1. amorphous Hf69Si22La9 oxide: ML-DFT-r2SCAN (remark: a learned potential made the glass) ε_s 15.4
2. bilayer CrBr2: ML-r2SCAN+rVV10 (remark: this method failed a lab check) interfacial work of separation 0.207 J m-2
3. interface of β-(In0.125Ga0.875)2O3 with β-(Al0.75Ga0.25)2O3, coherently strained to (010)-oriented β-Al0.5In0.5GaO3: an ML model of a dielectric-dependent hybrid + SOC (remark: this method failed a lab check) VBO (β-In0.25Ga1.75O3 relative to β-Al1.5Ga0.5O3) 0.11 eV
4. RuAsS4 [I41md]: ML-DFT-HSE06 estimated E_gap 0.00 eV
5. PrRhGe [P63mc], (10-10) slab: ML-DFT-r2SCAN electron work function 2.64 eV
6. Li5CrBr8 [Cmmm]: ML-r2SCAN+U effective mass of electrons 5.9 m_0
7. glassy Al-Si-B-O-N (cation ratio Al:Si:B = 66:18:16, N/(N+O) = 0.13): ML-r2SCAN+rVV10 (remark: a learned potential made the glass) energy of formation -2.78 eV/atom
8. Pb5AlI4 [I4/m], (231) slab: ML-DFT-r2SCAN γ_surf 0.09 J m-2
9. cubic ZnTe (110) on top of tetragonal CdZnTe2 (100) [zincblende (110)]: ML-r2SCAN+rVV10 (remark: this method failed a lab check) separation work 0.78 J m-2
10. ordered Hf0.125Zr0.875Sb2 [Cccm]: ML-DFT-r2SCAN compression modulus 89 GPa
11. CaAg2SiS4 [I222], sulfur monovacancy (V_S), at the defect's most favorable μ limit: ML-r2SCAN+rVV10 with HSE06 band edges (remark: further charges may be stable) E_form (E_F at midgap) 1.45 eV
12. K2Pd3F8 [C2/m]: ML-DFT-HSE06 estimated E_gap 3.40 eV
13. BaIn2SnO6 [R3], (10-14) surface: ML-DFT-r2SCAN γ_surf 1.01 J m-2
14. Ca3CrCdBHO7 [P1], (01-1) slab: ML-DFT-r2SCAN IP 3.63 eV
15. K3Pd2O4 [Cmcm]: ML-DFT-r2SCAN estimated E_gap 0.00 eV
16. Be2TeON2 [Cmc21]: ML-r2SCAN+rVV10 estimated E_gap 2.30 eV
17. monoclinic ScNbO4 (11-1) on top of tetragonal Pa (110): ML-r2SCAN+rVV10 (remark: this method failed a lab check) separation work 2.31 J m-2
18. Bi [R-3m], isolated La solute atom: ML-r2SCAN+rVV10 enthalpy of dissolution of the solute from its elemental form -1.31 eV
19. BiIrBr6 [C2]: ML-HSE06+D3 formation energy from the elements -0.56 eV/atom
20. Sr5Cu5SNO10 [P1]: ML-r2SCAN+U+rVV10 (remark: without LO-TO splitting) highest-frequency Γ mode without LO–TO splitting 1045 cm⁻¹
21. Hf5Ni16Sb11N4 [R-3m]: ML-DFT-r2SCAN plasma frequency ω_p 2.27 eV
22. amorphous Nb10S63Te27: ML-r2SCAN+rVV10 (remark: a learned potential made the glass) Young's modulus 17.3 GPa
23. Nb3Ir on amorphous ZrO2: ML-DFT-r2SCAN (remark: a learned potential made the glass) unrelaxed interfacial separation energy per unit area 3.34 J m-2
24. V2Cu3Te [P-3m1], (10-10) slab: ML-DFT-r2SCAN electron work function 4.35 eV
25. Zr2Al4C5 [R-3m]: ML-DFT-r2SCAN plasma frequency ω_p 2.32 eV
26. C5H5BrTiN3O2 [P21/c]: ML-r2SCAN+rVV10 effective mass of a hole (m*_h) 8.6 m_0
27. glassy indium silicon germanium oxide (Si/(In+Si+Ge) = 0.09, Ge/(In+Si+Ge) = 0.09): ML-r2SCAN+rVV10 (remark: a learned potential made the glass) energy of formation -1.90 eV/atom
28. glassy indium zinc magnesium oxide (Zn/(In+Zn+Mg) = 0.16, Mg/(In+Zn+Mg) = 0.07): ML-r2SCAN+rVV10 (remark: a learned potential made the glass) Young's modulus 108 GPa
29. Y2Mo2O7 [I41/a]: ML-r2SCAN+U mean linear CTE at 300 K 9.3 ×10⁻⁶ K⁻¹
30. K2HfCl6 [P21/c]: ML-r2SCAN+rVV10 formation energy from the elements -2.32 eV/atom
31. glassy As–Sb–Te–Se (6 at.% As, 21 at.% Sb, 61 at.% Te and 12 at.% Se): an ML model of a learned potential ρ 5.79 g/cc
32. TmAgO2 [P63/mmc]: ML-DFT-r2SCAN effective mass of electrons 0.60 m_0